Estimated by a model fitted to DFT

Formula  Symmetry  System  Functional  Migration barrier [eV]
Ge1 Si1  F-43m  Co_i migration, ordered zinc-blende, q = 0  ML-DFT (r2SCAN)  0.38